Al2AsGaIr2Mn2Sr in P4mm, (001) face by ML-r²SCAN -> E_surf 0.85 J/m2
Cr4AlO2 in P63/mmc, (10-11) surface by ML-r²SCAN -> E_surf 1.46 J/m2
Li2BaSn intermetallic in Pmmn, (001) face by ML-r²SCAN -> E_surf 0.47 J/m2
I5Se8 in F-43m, (311) face by ML-r2SCAN+rVV10 -> E_surf 0.16 J/m2
gallium molybdenum oxide (GaMoO4) in Fmm2, (100) face by ML-r²SCAN -> E_surf 0.86 J/m2
MgPdZn intermetallic in Cmcm, (021) face by ML-r²SCAN -> E_surf 1.17 J/m2
cadmium tin oxide (CdSn2O5) in Cmcm, (001) face by ML-r²SCAN -> E_surf 0.97 J/m2
yttrium manganese gallium oxide (YMnGaO5) in Pbam, (211) face by ML-r²SCAN -> E_surf 1.50 J/m2